{"formula": "tetragonal Th2SbN2", "sg": "I4/mmm", "case": "(001) surface plane", "xc": "ML-r2SCAN meta-GGA", "E_surf [J m-2]": 1.1}